| formula | functional | remark | ideal work of separation [J/m^2] |
|---|---|---|---|
| Fe(110)–Mo$_{2}$N(101) (anti-anatase structure) interface | ML-r2SCAN+rVV10 | this method failed a lab check | 4.1 |
| In(101) on YB-ended YB2(11−21) (aluminium diboride structure) | ML-r2SCAN+rVV10 | this method failed a lab check | 1.8 |
| NiAl(110)–YVO$_{4}$(110) (zircon structure) interface | ML-r2SCAN+rVV10 | this method failed a lab check | 0.8 |
| Fe(110)–Ta$_{2}$B(101) (CuAl2 structure) interface | ML-r2SCAN+rVV10 | this method failed a lab check | 4.6 |
| Al$_{3}$Sc(111)–NiSi(011) (MnP structure) interface | ML-r2SCAN+rVV10 | this method failed a lab check | 2.6 |
| TiAl(101)–C(111) (diamond structure) interface | ML-r2SCAN+rVV10 | this method failed a lab check | 2.1 |
| NiAl(110) on B-ended ZrB2(0001) (aluminium diboride structure) | ML-r2SCAN+rVV10 | this method failed a lab check | 4.2 |
| Na(110) on AlF3(11−20) (rhombohedral trifluoride structure) | ML-r2SCAN+rVV10 | this method failed a lab check | 0.5 |
| Mo(110)–PdSi(111) (MnP structure) interface | ML-r2SCAN+rVV10 | this method failed a lab check | 4.0 |
| Ce(001)–ScPO$_{4}$(100) (zircon structure) interface | ML-r2SCAN+rVV10 | this method failed a lab check | 1.1 |
| V(110)–B-terminated TaB$_{2}$(0001) (aluminium diboride structure) interface | ML-r2SCAN+rVV10 | this method failed a lab check | 5.8 |
| Ni(111) on Si2N2O(010) (sinoite structure) | ML-r2SCAN+rVV10 | this method failed a lab check | 2.4 |
| Hf(0001)–HfSi(111) (FeB structure) interface | ML-r2SCAN+rVV10 | this method failed a lab check | 3.7 |
| Ru(0001)–Al-terminated Ti$_{2}$AlN(0001) (211 MAX structure) interface | ML-r2SCAN+rVV10 | this method failed a lab check | 4.8 |
| NiAl(110)–LiTaO$_{3}$(11$\bar{2}$0) (lithium niobate structure) interface | ML-r2SCAN+rVV10 | this method failed a lab check | 1.3 |
| Al$_{3}$Sc(111)–Ca-terminated CaTiO$_{3}$(010) (orthorhombic perovskite structure) interface | ML-r2SCAN+rVV10 | this method failed a lab check | 1.1 |
| Ir(111)–HfSiO$_{4}$(101) (zircon structure) interface | ML-r2SCAN+rVV10 | this method failed a lab check | 1.2 |
| Ni(001)–LaInO$_{3}$(010) (orthorhombic perovskite structure) interface | ML-r2SCAN+rVV10 | this method failed a lab check | 2.6 |
| Mo(110) on Ca-ended CaSnO3(010) (orthorhombic perovskite structure) | ML-r2SCAN+rVV10 | this method failed a lab check | 1.3 |
| Sb(0001)–MoN(10$\bar{1}$1) (δ-MoN structure) interface | ML-r2SCAN+rVV10 | this method failed a lab check | 1.4 |
| Na(110)–VB(111) (CrB structure) interface | ML-r2SCAN+rVV10 | this method failed a lab check | 1.4 |
| CuZn(110)–SnO$_{2}$(101) (rutile structure) interface | ML-r2SCAN+rVV10 | this method failed a lab check | 1.7 |
| NiAl(110)–Bi$_{2}$O$_{3}$($\bar{1}$01) (bismite structure) interface | ML-r2SCAN+rVV10 | this method failed a lab check | 1.0 |
| TiAl(101)–LaScO$_{3}$(100) (orthorhombic perovskite structure) interface | ML-r2SCAN+rVV10 | this method failed a lab check | 1.8 |
| W(110)–TiC(001) (rock salt structure) interface | ML-r2SCAN+rVV10 | this method failed a lab check | 4.1 |
| Li(110) on B-ended HfB2(0001) (aluminium diboride structure) | ML-r2SCAN+rVV10 | this method failed a lab check | 3.9 |
| Cu$_{3}$Au(111)–MoO$_{3}$(100) (molybdite structure) interface | ML-r2SCAN+rVV10 | this method failed a lab check | 0.8 |
| Na(110)–BeO(10$\bar{1}$0) (wurtzite structure) interface | ML-r2SCAN+rVV10 | this method failed a lab check | 0.3 |
| Ga(010)–KTaO$_{3}$(110) (cubic perovskite structure) interface | ML-r2SCAN+rVV10 | this method failed a lab check | 0.9 |
| Pt$_{3}$Sn(111)–LaScO$_{3}$(100) (orthorhombic perovskite structure) interface | ML-r2SCAN+rVV10 | this method failed a lab check | 1.3 |
| V(110) on B-ended Mo2B(001) (CuAl2 structure) | ML-r2SCAN+rVV10 | this method failed a lab check | 5.7 |
| Ru(0001)–AlF$_{3}$(10$\bar{1}$0) (rhombohedral trifluoride structure) interface | ML-r2SCAN+rVV10 | this method failed a lab check | 0.3 |